| Crystal | Theory | Remark | Energy of formation per atom [eV/atom] |
|---|---|---|---|
| amorphous La0.41Si0.41Sr0.1Y0.08O1.31N0.23 | ML-r²SCAN | a learned potential made the glass | -3.10 |
| amorphous Si82La13Al5 oxynitride with 21% N | ML-r²SCAN | a learned potential made the glass | -2.58 |
| amorphous La0.65Mg0.35O0.75N0.39 | ML-r²SCAN | a learned potential made the glass | -2.29 |
| amorphous Ga9Ge13Sb16Se62 (at.%) | ML-r²SCAN+D3 | a learned potential made the glass | -0.28 |
| amorphous Si0.66Mg0.19Ti0.15O1.38N0.28 | ML-r²SCAN | a learned potential made the glass | -2.59 |
| amorphous Sb30Si6Te40S24 | ML-r²SCAN+D3 | a learned potential made the glass | -0.15 |
| amorphous Si47Y31Al22 oxynitride with 23% N | ML-r²SCAN | a learned potential made the glass | -2.78 |
| amorphous SiO2–Y2O3 (71 mol% SiO2, 29 mol% Y2O3) | ML-r²SCAN | a learned potential made the glass | -3.33 |
| amorphous Si0.79Sc0.17Ti0.04O1.32N0.4 | ML-r²SCAN | a learned potential made the glass | -2.55 |
| amorphous Ta0.72Sc0.28O1.11N0.74 | ML-r²SCAN | a learned potential made the glass | -2.19 |
| amorphous Sb25Si21Ge15Te23Se16 | ML-r²SCAN+D3 | a learned potential made the glass | 0.01 |
| amorphous Ge25Si30As41S4 (at.%) | ML-r²SCAN+D3 | a learned potential made the glass | -0.13 |
| amorphous Ge12Sb73S15 (at.%) | ML-r²SCAN+D3 | a learned potential made the glass | 0.00 |
| amorphous Ta67As33 oxynitride with 21% N | ML-r²SCAN | a learned potential made the glass | -2.20 |
| amorphous Ge35Si16Te49 (at.%) | ML-r²SCAN+D3 | a learned potential made the glass | 0.08 |
| amorphous Ge25As42S33 | ML-r²SCAN+D3 | a learned potential made the glass | -0.05 |
| amorphous GeO1.11N0.6 | ML-r²SCAN | a learned potential made the glass | -1.49 |
| amorphous Al77Ti23 oxide | ML-r²SCAN | a learned potential made the glass | -3.10 |
| amorphous La0.53Si0.43Y0.04O1.1N0.41 | ML-r²SCAN | a learned potential made the glass | -2.86 |
| amorphous Sc0.64Y0.32Al0.04O1.04N0.31 | ML-r²SCAN | a learned potential made the glass | -2.97 |
| amorphous As54Sr46 oxynitride with 11% N | ML-r²SCAN | a learned potential made the glass | -2.34 |
| amorphous Ga11Ge11Te46S32 (at.%) | ML-r²SCAN+D3 | a learned potential made the glass | -0.19 |
| amorphous Y0.47Ge0.33Sc0.2O1.05N0.41 | ML-r²SCAN | a learned potential made the glass | -2.61 |
| amorphous Si6As49Te22Se23 (at.%) | ML-r²SCAN+D3 | a learned potential made the glass | 0.03 |